Estimated by a model fitted to DFT

Q: What does ML-estimated r2SCAN+rVV10 give for I4/mcm Ta₂Si(112) deposited on P6₃/mmc MoSe₂(0001) (remark: this method failed a lab check: work of separation)?
A: The work of separation is 1.33 J/m2.

Q: What does ML-estimated r2SCAN+rVV10 give for R32 Ni3S2(10-11) on I-42d CuGaSe2(110) (remark: this method failed a lab check: work of separation)?
A: The work of separation is 0.72 J/m2.

Q: What does ML-estimated r2SCAN+rVV10 give for Pm3̄m RuAl(111) deposited on P6̄m2 WC(101̄0)?
A: The work of separation is 4.86 J/m2.

Task: estimate the ML-estimated r2SCAN+rVV10 result for Fm3̄m Ni(111) deposited on P6₃/mcm Ti₅Si₃(0001).
Answer: work of separation 4.41 J/m2